Surrogate-model predictions

crystal & functional & remark & work of separation [J/m²] \\
\hline
hexagonal niobium diboride (11$\bar{2}$0)/orthorhombic bismuth metasilicate (100) & ML-predicted r2SCAN+rVV10 & this method failed a lab check: work of separation & 2.4 \\